{"formula": "Ti3Be4B4", "sg": "I4/mmm", "xc": "ML-DFT (r2SCAN)", "formation energy [eV per atom]": -0.53}
{"formula": "two-layer NbCoS₄", "xc": "ML-r²SCAN+rVV10", "remark": "this method failed a lab check", "work of separation [J/m²]": 0.347}
{"formula": "Sr₂₉La₂O₃₂", "sg": "No. 139", "xc": "ML-DFT (r2SCAN)", "bulk modulus [GPa]": 90}
{"formula": "Cs₇K₉Al₁₅Cu₃Te₃₂", "sg": "No. 10", "xc": "ML-DFT (r2SCAN)", "predicted band gap [eV]": 1.79}